Neural-network predictions for possibly hypothetical materials.

Within ML-r²SCAN+rVV10, a neutral S vacancy in Li4CoFeS4 [Pm, no. 6] (sulfur-rich environment) is found to have a ΔE_f of 3.56 eV.
Within ML-HSE06 + spin-orbit coupling, the AlAs1−xPx (x = 0.1875)/MgS interface, (001) orientation, at the in-plane lattice constant of AlAs0.8125P0.1875 (remark: this method failed a lab check) is found to have a band offset VBM(first layer) − VBM(second layer) of 2.17 eV.
amorphous Ge–Si–Sb–Se (56 at.% Ge, 23 at.% Si, 5 at.% Sb and 16 at.% Se) was studied in ML-r²SCAN+D3 (remark: a learned potential made the glass), where its ΔE_f equals -0.09 eV/atom.
Ce2Cu2Cd [C2/m, no. 12] was studied in ML-r²SCAN, where its estimated VBM–CBM gap equals 0.00 eV.
Ca3La3YMg4In9 [I-4m2, no. 119] was studied in ML-PBEsol, where its intrinsic resistivity at 300 K equals 49 μΩ-cm.
The Mn_Hf–Hf_Mn double antisite in La2MnHfS6 [P2_1/c, no. 14] (charge: 0) was studied in ML-r²SCAN, where its formation energy of a pair of neighbouring anti-site defects equals 0.70 eV.
Interstitial H in AgCd2GaS4 [I-42m] was studied in ML-HSE06 (remark: further charges may be stable), where its E(0/-1) - E_VBM equals 2.06 eV.
Within ML-r²SCAN+D4, K2SrCdP2 [Pmc21] is found to have a compression modulus of 33.2 GPa.
Within ML-r²SCAN+rVV10, amorphous TaTiMgOx (Ta:Ti:Mg = 70:17:13) (remark: a learned potential made the glass) is found to have a tensile modulus of 99 GPa.
The Ca_Si–Si_Ca double antisite in tricalcium disilicate (Ca3Si2O7) [Ima2, no. 46] (charge: 0) was studied in ML-r²SCAN, where its formation energy of a pair of neighbouring anti-site defects equals 4.39 eV.
Within ML-r²SCAN, a-HfO2 with a largely disordered Tl overlayer, with 2 O/nm² at the interface (remark: a learned potential made the glass) is found to have an unrelaxed W_sep of 1.64 J/m^2.
Y4Mg4TiGe2O16 [P321] (at 300 K) was studied in ML-r²SCAN, where its κ_lat without phonon-isotope scattering equals 1.80 W/(m K).
Within ML-r²SCAN, AgCd2InS4 [Cm] (remark: without LO-TO splitting) is found to have a highest optical phonon frequency at Γ of 334 cm-1.
a rhombohedral BaNiF6(11-20)/orthorhombic BaCl2(001) heterostructure was studied in ML-r²SCAN+rVV10 with HSE06 band edges, where its band offset VBM(film) − VBM(substrate) equals -2.64 eV.
Mg(OH)2 [P63/m] was studied in ML-r²SCAN, quasi-harmonic to first order, where its r2SCAN-calculated average linear thermal expansivity at T = 300 K equals 16.6 10⁻⁶/K.
Within ML-r²SCAN+rVV10, Cs3InSb2 [C2/m] is found to have an estimated VBM–CBM gap of 0.99 eV.
Within ML-r²SCAN, the (1 1 0) surface of zinc silicon nitride (ZnSiN2) [I-42d, no. 122] (from the bulk band edges) is found to have a VBM depth below vacuum of 6.55 eV.
amorphous Si40Ta36Y19Zn5 oxide was studied in ML-r²SCAN (remark: a learned potential made the glass), where its ε(0) equals 10.9.
Within ML-r²SCAN with HSE06 band edges, ScRe2 on AlGaAs2(001) (remark: this method failed a lab check) is found to have an n-type barrier height of 0.65 eV.
Ni diffusion via vacancies in Ni2TiSi2O8 [P2_1/c, no. 14] (ion charge: 2, path: the easiest) was studied in ML-r²SCAN on a learned potential's paths, where its migration energy ΔE_m equals 1.57 eV.
K3LiBr4 [P4/nmm, no. 129] was studied in ML-HSE06, where its estimated VBM–CBM gap equals 5.51 eV.
an Ag(111)/CeO2(111) stack was studied in ML-r²SCAN+rVV10 with HSE06 band edges, where its n-type barrier height equals 0.84 eV.
Within ML-r²SCAN, CaAl12Ge4O27 [P-3, no. 147] is found to have an ε_s of 12.6.
Ag4Al4(TeO4)(SO4)7 [Cm, no. 8] was studied in ML-HSE06, where its estimated VBM–CBM gap equals 3.76 eV.